Formula & Theory & Remark & Zero-frequency dielectric constant \\
\hline
glassy 43.5ZrO$_2$·29.3SiO$_2$·18.5HfO$_2$·8.7Al$_2$O$_3$ & ML-r2SCAN & a learned potential made the glass & 13.5 \\